Estimates, from a fitted model

Columns: ML-estimated energy gap [eV]; ML-estimated hardness [GPa]
BaMg₂N₂ (barium magnesium nitride) (space group P3̄m1, #164): 2.3, 7.4
AgGa0.8In0.2Te2 (space group I-42d): 1.2, 1.69
BaVTe₃Ag (space group Cmcm, #63): 0.46, 1.57
Mg0.95Na0.05O: 7.6, 8.2
Mg0.04Cd2.96Sb2: 0.36, 0.86
ScCu₀.₈₅Au₀.₁₅S₂ (scandium copper gold sulfide): 1.8, 3.26
BiCr₀.₆₃Co₀.₃₇Se₃ (bismuth chromium cobalt selenide): 0.44, 1.99
Ge₀.₂Sn₀.₈S: 1.3, 0.97
Cu₂ZnSn₀.₄Ge₀.₆S₄ (space group I4̄, #82): 1.8, 3.68
LiCd₀.₇₅Mg₀.₂₅Bi intermetallic: 0.06, 1.52
SrZr₃O₁₀ (strontium zirconium oxide): 4.6, 8.3
Ca₀.₆Cd₀.₄SnO₃ (calcium cadmium tin oxide): 3.7, 6.8
Tl₀.₈Cs₀.₂Cl (thallium cesium chloride): 3.7, 0.234
RbLaSnO4: 4.4, 5.2
KNb₃Cd₂O₁₀ (potassium niobium cadmium oxide): 3.4, 5.9
Ba0.6Cd0.4Na2SnS4: 2.7, 1.71
KB(ClO₃)₄: 7.2, 1.40
Ba0.8Zn0.2Ga2SiS6 (space group P1): 3.7, 4.77
CuMn(SiO₃)₂: 2.7, 9.2
TaTlSe3: 0.43, 1.23
AgZn2AlS4 (space group I-42m): 3.2, 2.79
Ho₀.₉₄Yb₀.₀₆FeO₃ (holmium ytterbium iron oxide): 2.1, 9.3
Li₀.₂₂Na₀.₇₈AsSe₂: 1.7, 0.85
Sc2O2Se: 2.7, 7.0
Ni₂AsBrO₄: 3.3, 4.45
CuAsS₄ (space group P2₁/m, #11): 1.8, 1.98
NaGa₀.₉₃B₀.₀₇Se₂ (space group I4̄2d, #122): 2.9, 1.79
Sr₀.₈₅Ba₀.₁₅Cu₂O₂ (strontium barium copper oxide): 3.2, 3.42
Al₀.₇₅In₀.₂₅N (aluminum indium nitride) (space group P6₃mc, #186): 3.9, 13.6
W₀.₉Mo₀.₁O₈P₂: 2.9, 6.6
BaEr₆Si₇O₂₄: 6.8, 8.7
LiZnAgS₂ (lithium zinc silver sulfide): 2.6, 1.76